Surrogate-model predictions

| Crystal | Method | Remark | Work of separation [J/m^2] |
|---|---|---|---|
| tetragonal SnO (001)/tetragonal Ba3SiO5 (110) interface | estimated r2SCAN+rVV10 | - | 0.53 |
| tetragonal MnIr (110)/hexagonal MoP (0001) interface | estimated r2SCAN+rVV10 | - | 4.95 |
| cubic LaNi2 (100)/orthorhombic GeAsSe (001) interface | estimated r2SCAN+rVV10 | this method failed a lab check: work of separation | 2.1 |
| Pm-3m TaIr3(100) on I4/mmm Gd2BiO2(001) | estimated r2SCAN+rVV10 | - | 4.06 |
| Cmcm YGe3(010) on C2/m HgCdO2(11-1) | estimated r2SCAN+rVV10 | this method failed a lab check: work of separation | 3.31 |
| monoclinic LaNbO4 (22-1)/trigonal La2O3 (0001) interface | estimated r2SCAN+rVV10 | - | 1.65 |
| CuPd (110)/VB (101) stack | estimated r2SCAN+rVV10 | this method has passed no lab check, and failed one on pairs that react | 3.79 |
| monoclinic Pt3Si (110)/tetragonal W2B (211) interface | estimated r2SCAN+rVV10 | - | 4.46 |
| B1 HoS (100)/cubic CaS (100) interface | estimated r2SCAN+rVV10 | this method failed a lab check: work of separation | 1.42 |
| tetragonal WSi2 (001)/cubic PbS (100) interface | estimated r2SCAN+rVV10 | this method failed a lab check: work of separation | 1.22 |
| cubic YPt3 (100)/half-Heusler DyNiSb (100) interface | estimated r2SCAN+rVV10 | this method failed a lab check: work of separation | 3.39 |
| Pnma GeS(100) on Fddd RuGa2(010) | estimated r2SCAN+rVV10 | - | 1.18 |
| cubic MgS (100)/cubic InP (100) interface | estimated r2SCAN+rVV10 | - | 0.45 |
| cubic HfRu (110)/cubic CuI (110) interface | estimated r2SCAN+rVV10 | this method failed a lab check: work of separation | 1.53 |
| P213 CoSi(100) on Pm-3m ScRh3(100) | estimated r2SCAN+rVV10 | - | 4.34 |
| orthorhombic Cs2P3 (001)/orthorhombic GeSe (100) interface | estimated r2SCAN+rVV10 | - | 0.22 |
| Fdd2 Y3Ge5(001) on Fm-3m Pd(110) | estimated r2SCAN+rVV10 | - | 4.06 |
| I41md NbP(001) on R-3m HgIn(01-12) | estimated r2SCAN+rVV10 | - | 2.55 |
| Al (001)/CaMoO4 (001) stack | estimated r2SCAN+rVV10 | this method failed a lab check: a work of adhesion's change between two substrates | 0.92 |
| Pb (111)/LaAlO3 (10−14) stack | estimated r2SCAN+rVV10 | this method failed a lab check: a work of adhesion's change between two substrates | 0.5 |
| P63/mmc Nb2AlC(0001) on P-421c Pd4Se(100) | estimated r2SCAN+rVV10 | - | 5.03 |
| P42/mnm IrO2(100) on I4/m Ti4O5(001) | estimated r2SCAN+rVV10 | - | 4.43 |
| scheelite-type CaWO4 (001)/4H SiC (11-20) interface | estimated r2SCAN+rVV10 | - | 2.39 |
| R-3m Bi2GeTe4(0001) on F-43m GaSb(111)A | estimated r2SCAN+rVV10 | - | 0.44 |
| P4/nmm TaMoN(001) on P-3m1 HfS2(0001) | estimated r2SCAN+rVV10 | this method failed a lab check: work of separation | 1.13 |
| cubic VN (100)/3C-Ag (110) interface | estimated r2SCAN+rVV10 | - | 1.38 |
| A15 W (111)/tetragonal TiGa3 (101) interface | estimated r2SCAN+rVV10 | - | 4.74 |
| monoclinic NbSe3 (001)/cubic antiperovskite K3OI (100) interface | estimated r2SCAN+rVV10 | this method failed a lab check: work of separation | 0.82 |
| I4/mcm CoSn2(101) on Cmcm NiB(111) | estimated r2SCAN+rVV10 | - | 1.92 |
| hexagonal YSi2 (10-11)/orthorhombic NiGe (101) interface | estimated r2SCAN+rVV10 | - | 2.34 |
| cubic Li2Se (110)/orthorhombic Sr2SnS4 (100) interface | estimated r2SCAN+rVV10 | - | 0.63 |
| orthorhombic IrSi (011)/cubic LaH2 (111) interface | estimated r2SCAN+rVV10 | - | 2.41 |